Machine-learning estimates, not calculations

Pb(111) on GeO2(100) (rutile structure) | estimated r2SCAN+rVV10 (remark: this method failed a lab check: a work of adhesion's change between two substrates) | work of separation: 0.47 J/m²
cubic rubidium iodide (100) with a rhombohedral praseodymium aluminate (10-14) overlayer | estimated r2SCAN+rVV10 | work of separation: 0.33 J/m²
P-6m2 ZrTe(10-11) on Cmc21 Ge2ON2(110) | estimated r2SCAN+rVV10 (remark: this method failed a lab check: work of separation) | work of separation: 2.69 J/m²
hexagonal manganese telluride (10-12) with a tetragonal dihafnium silicide (101) overlayer | estimated r2SCAN+rVV10 (remark: this method failed a lab check: work of separation) | work of separation: 1.83 J/m²
P4/nmm ZrS(001) on I4mm Pb2ZrTiO6(110) [perovskite (100)] | estimated r2SCAN+rVV10 (remark: this method failed a lab check: work of separation) | work of separation: 0.89 J/m²
I4/m Nb5Se4(110) on Pna21 LiB3O5(100) | estimated r2SCAN+rVV10 (remark: this method failed a lab check: work of separation) | work of separation: 0.84 J/m²
cubic barium selenide (100) with an orthorhombic Ba₅Sb₄ (100) overlayer | estimated r2SCAN+rVV10 | work of separation: 0.49 J/m²
hexagonal lead iodide (0001) with a cubic Co₂MnGe (110) overlayer | estimated r2SCAN+rVV10 (remark: this method failed a lab check: work of separation) | work of separation: 0.48 J/m²
cubic osmium monosilicide (100) with a cubic aluminum arsenide (110) overlayer | estimated r2SCAN+rVV10 | work of separation: 2.21 J/m²
Pm-3m LaB6(111) on P21/m HfTe3(001) | estimated r2SCAN+rVV10 | work of separation: 0.66 J/m²
hexagonal gallium nitride (10-10) with a hexagonal SrPd₅ (11-21) overlayer | estimated r2SCAN+rVV10 (remark: this method failed a lab check: work of separation) | work of separation: 2.29 J/m²
Sr(111) on HfO2(110) (polar orthorhombic hafnia structure) | estimated r2SCAN+rVV10 (remark: this method failed a lab check: a work of adhesion's change between two substrates) | work of separation: 1.46 J/m²
orthorhombic SrCaSi (100) with a cubic ceria (111) overlayer | estimated r2SCAN+rVV10 | work of separation: 1.27 J/m²
orthorhombic Pd₂B (110) with an orthorhombic Ta₃S₂ (010) overlayer | estimated r2SCAN+rVV10 | work of separation: 0.92 J/m²
hexagonal cadmium (0001) with a tetragonal titanium trialuminide (101) overlayer | estimated r2SCAN+rVV10 | work of separation: 1.92 J/m²
film of zinc (0001) on lanthanum indate (001) | estimated r2SCAN+rVV10 (remark: this method failed a lab check: a work of adhesion's change between two substrates) | work of separation: 0.93 J/m²
cubic sodium iodide (110) with a hexagonal Pd₂Ge (10-10) overlayer | estimated r2SCAN+rVV10 (remark: this method failed a lab check: work of separation) | work of separation: 0.77 J/m²
tetragonal NbPd₃ (101) with a cubic titanium carbide (100) overlayer | estimated r2SCAN+rVV10 | work of separation: 3.11 J/m²
tetragonal zirconia (001) with a tetragonal protactinium (110) overlayer | estimated r2SCAN+rVV10 (remark: this method failed a lab check: work of separation) | work of separation: 2.36 J/m²
Cu(111) on Al2O3(100) (β-gallia structure) | estimated r2SCAN+rVV10 (remark: this method failed a lab check: a work of adhesion's change between two substrates) | work of separation: 0.54 J/m²
cubic beryllium telluride (110) with a trigonal CaMg₂Bi₂ (0001) overlayer | estimated r2SCAN+rVV10 | work of separation: 0.47 J/m²
film of cobalt (0001) on ditungsten carbide (101) | estimated r2SCAN+rVV10 (remark: this method has passed no lab check, and failed one on pairs that react) | work of separation: 4.45 J/m²
rhombohedral KHoS₂ (0001) with a tetragonal SrNb₄O₆ (001) overlayer | estimated r2SCAN+rVV10 (remark: this method failed a lab check: work of separation) | work of separation: 0.46 J/m²
titanium disilicide (010) (Cmcm) with a trigonal discandium carbide (01-11) overlayer | estimated r2SCAN+rVV10 | work of separation: 2.68 J/m²
rhombohedral SmSI (0001) with a hexagonal ThIr₅ (0001) overlayer | estimated r2SCAN+rVV10 (remark: this method failed a lab check: work of separation) | work of separation: 1.01 J/m²
monoclinic niobium triselenide (10-1) with a trigonal zirconium ditelluride (0001) overlayer | estimated r2SCAN+rVV10 | work of separation: 0.26 J/m²
film of palladium (001) on bismuth oxychloride (001) | estimated r2SCAN+rVV10 (remark: this method failed a lab check: a work of adhesion's change between two substrates) | work of separation: 0.69 J/m²
tetragonal zinc aluminum telluride (100) with a cubic erbium antimonide (100) overlayer | estimated r2SCAN+rVV10 (remark: this method failed a lab check: work of separation) | work of separation: 0.37 J/m²
hexagonal PtSn (10-10) with a tetragonal niobium phosphide (001) overlayer | estimated r2SCAN+rVV10 | work of separation: 2.91 J/m²
orthorhombic TaNi₃ (010) with a cubic cobalt monosilicide (100) overlayer | estimated r2SCAN+rVV10 | work of separation: 4.88 J/m²
hexagonal ruthenium (0001) with a cubic Nb₃Au (100) overlayer | estimated r2SCAN+rVV10 | work of separation: 4.8 J/m²
orthorhombic molybdenum trioxide (100) with an orthorhombic calcium hydride (011) overlayer | estimated r2SCAN+rVV10 | work of separation: 0.92 J/m²